Approximate values from a learned model for possibly hypothetical materials (not simulated directly)

ML-DFT-r2SCAN predicts that KZnInSe3 (space group Cmcm) (at 300 K) has a lattice thermal conductivity κ_pure of isotopically pure material of 1.1 W/m·K.
ML-DFT-r2SCAN gives Be2PN3 (space group Cc) (temperature: 300) a κL (avg., isotopically pure, 300 K, r2SCAN-BTE) of 143 W/m·K.